These calculated values have been blurred a little, so none is exact.

Approximate HSE06 + SOC puts the VBM of MgS<sub>0.25</sub>Se<sub>0.6875</sub>Te<sub>0.0625</sub> relative to InP for a MgS<sub>0.25</sub>Se<sub>0.6875</sub>Te<sub>0.0625</sub>/InP heterostructure grown on InP(110) at -1.15 eV.
System: diffusion of interstitial Al in F<sub>3</sub>Y (Pnma, orthorhombic, q=+3); functional: approximate HSE06; migration barrier height along [0 1 0]: about 1.98 eV.
The approximate HSE06 prediction for the migration barrier height along [0 0 1] of Pt migration by the interstitial mechanism in GeO2 (P42/mnm, rutile, charge +2) is about 1.80 eV.
Applied to Ti on Hf's site next to interstitial H in HfZrO4 (Pc, an ordered alloy), approximate HSE06 gives the E<sub>c</sub> − ε(0/2-) as about 1.08 eV.
